Within ML-r²SCAN, TiGa2CuNiSn (Cmcm) is found to have a bare plasma frequency ωpl of 3.58 eV.

Within ML-r²SCAN, the lanthanum rhodium germanide La₃Rh₂Ge₂ (Pbcm, #57) is found to have a bare plasma frequency ωpl of 1.65 eV.

RbHB₂P₂O₉ (P2₁/c, #14) (300 K) was studied in ML-r²SCAN, where its kL (no isotope scattering) equals 1.66 W m-1 K-1.

Within ML-r²SCAN, V_Au× in intermetallic Au₂FeSn (Fm-3m, #225) (Au-rich) is found to have an E_f of -0.09 eV.